Surrogate-model predictions for possibly hypothetical materials (not calculations):

ML-r²SCAN+rVV10 predicts that LiSmGe₂(110) (Pnma, #62) has a work function of 3.6 eV.